Rough figures, taken from calculations and perturbed at random.

Result for S incorporated on the Sb sublattice at the InAs-on-GaSb(001) interface (1.33×10¹⁴ cm⁻²), approximate DFT (r2SCAN) level, energy relative to the main interface site (in place of Sb, in the first atomic layer of GaSb): about -0.05 eV.
System: the Y₂In/AlGaN₂(10-10) interface (remark: this method failed its lab check); functional: approximate r2SCAN with HSE06 band edges; electron barrier: about 1.77 eV.
Question: For Si migration by the vacancy mechanism in Ti (P63/mmc, hcp, on Ti's site, paired with a vacancy of Ti), what is the activation energy of diffusion in approximate DFT (r2SCAN)? Answer: about 3.65 eV.
System: a vacancy of Si next to interstitial H in zinc-blende SiGe (F-43m, an ordered alloy); functional: approximate hybrid DFT (HSE06); binding energy (positive if they attract) (v_Si(0) + H_i(+1) → v_Si–H_i(+1)): about 1.3 eV.
For the complex formed by a lutetium-on-hafnium substitution and a barium-on-hafnium substitution in monoclinic hafnium oxide (No. 14), the approximate hybrid DFT (HSE06) metastable transition level above valence band (-2/-3) is 1.77 eV.
Within the approximate r2SCAN+rVV10 with HSE06 band edges approximation, the electron barrier from the lower sheet into the upper for Bi2Te3 on GeH takes the value about -1.94 eV.
For reference, the approximate r2SCAN+rVV10 with HSE06 band edges electron barrier from the lower sheet into the upper for a PbI₂/PtSeTe heterobilayer is about -0.50 eV.
In this work, the conduction offset (film less substrate) for a ZrSiO₄(100)/YInO₃(10-10) junction at the approximate r2SCAN+rVV10 with HSE06 band edges level is 2.2 eV.
Approximate DFT (r2SCAN) segregation energy (from the interior of Si0.5Ge0.5) for an interstitial oxygen impurity at the film-substrate interface of Si₀.₅Ge₀.₅ on Si(111) (1.95×10¹⁴ cm⁻²) (remark: the alloy is an ordered stand-in): about 0.0 eV.
When the complex formed by a vacancy on the oxygen sublattice and a zinc-on-copper substitution in cuprite cuprous oxide is treated with approximate hybrid DFT (HSE06), the binding energy (positive if they attract) (between neutral defects) is 0.49 eV.
System: the complex formed by a substitutional nitrogen dopant and a substitutional gallium dopant in diamond-cubic germanium (No. 227); functional: approximate hybrid DFT (HSE06); binding energy (positive if they attract) (Ga_Ge(-1) + N_Ge(0) → Ga_Ge–N_Ge(-1)): 0.27 eV.
At the approximate r2SCAN+rVV10 with HSE06 band edges level, the conduction offset (film less substrate) for a SiO₂(101) [P4₃2₁2]/perovskite CaSnO₃(001) junction is about 2.81 eV.
Approximate hybrid DFT (HSE06) | tantalum diffusing interstitially in hexagonal boron nitride (No. 194, +2 charge state, unpaired electrons: 3) | migration barrier (within the (0 0 1) plane) | 1.73 eV
In approximate hybrid DFT (HSE06), the conduction band offset (In0.25Ga0.75N less GaN) associated with the In₀.₂₅Ga₀.₇₅N/GaN(0001) heterojunction is -0.57 eV.
Method: approximate DFT (r2SCAN); property: segregation energy (from the interior of Si0.5Ge0.5); structure: B in place of Ge or Si at the interface of Si0.5Ge0.5 on Si(001) (0.84×10¹⁴ per cm²) (remark: the alloy is an ordered stand-in); value: 0.0 eV.
Using approximate DFT (r2SCAN), we find that the transition level above valence band (+4/+3) for Ca on La's site next to N on O's site in rhombohedral LaAlO3 (R-3c) is about -0.5 eV.
